# Properties predicted by machine learning for materials that may not exist (not simulated directly)

According to ML-r²SCAN, YCaON (P4/mmm) has an electronic permittivity of 5.94. At the ML-r²SCAN level, glassy Fe₀.₄₆Al₀.₃₉B₀.₁₅ (remark: a learned potential made the glass) shows a formation energy of -0.05 eV/atom. According to ML-r²SCAN+rVV10 with HSE06 band edges, a HfN(100) contact on Mg₂PN₃(100) (remark: this method failed a lab check) has an electron barrier of 2.18 eV. At the ML-r²SCAN level, ZrOS (P2₁3) shows a mean electron effective mass of 1.41 electron masses.